Working with Ag9Cs4O12Sb4? Remember its ML-estimated band gap is 2.5 eV.

Working with Bi3TaSe7? Remember its ML-estimated band gap is 0.37 eV.

Working with K1.96Na0.04VPO6? Remember its ML-estimated band gap is 3.5 eV.

Working with N2CuMnO6? Remember its ML-estimated band gap is 1.8 eV.

Working with As2ZnZr? Remember its ML-estimated band gap is 0.30 eV.

Working with Si66Yb? Remember its ML-estimated band gap is 0.57 eV.

Working with Ce2Te7S1.5Br0.5O17? Remember its ML-estimated band gap is 2.9 eV.

Working with B6Br6 (P21/c)? Remember its ML-estimated band gap is 4.5 eV.